Approximate values from a learned model (not first-principles results):

ML-hybrid DFT (HSE06) gives Sr4Pb4MnB3Ti4O24 (P-43m) an estimated band gap Eg of 1.31 eV.
ML-DFT (r2SCAN) predicts that the (111) surface of Ca2Ni2Rh3B4 (Fmmm) has a surface formation energy of 1.82 J/m2.